ML estimates for materials that may not exist.

rhombohedral Sr4RuO6 in No. 167; ML-r2SCAN meta-GGA; mean linear thermal expansion at 300 K: 12 ppm/K
orthorhombic Pd2AuAl in No. 31; ML-r2SCAN meta-GGA; predicted band gap: 0.0 eV